Formula, Space group, Method, Normal-incidence reflectance below the band gap
Hg2P3Br, No. 15, ML-r2SCAN and r2SCAN+rVV10, 0.276
Ag4Ga3Al(SO4)8, No. 12, ML-DFT-r2SCAN, 0.0632